Estimates, from a fitted model

Columns: ML-estimated bandgap [eV]; ML-estimated thermal conductivity k [W/(cm K)]; ML-estimated Debye temperature Θ_D [kelvins]; ML-estimated optical dielectric constant
BaK0.8Ti0.2P: 0.80, 0.0094, 190, 7.2
Mn1 O5 Pr10 S15: 1.9, 0.0158, 280, 6.6
In2AgSn0.08Te2.92Br (Fm-3m): 1.3, 0.0053, 140, 7.9
As2 Ca4 Te1: 1.7, 0.0155, 280, 7.7
Br6 Pb1 Rb2: 2.2, 0.00448, 120, 3.65
Ba2 C1 Ho2 O7: 5.3, 0.0155, 340, 3.44
Ba1 Bi1 Br1 O2: 3.5, 0.0114, 190, 4.08
Hg1 Sr1 Te2: 1.1, 0.0058, 150, 9.7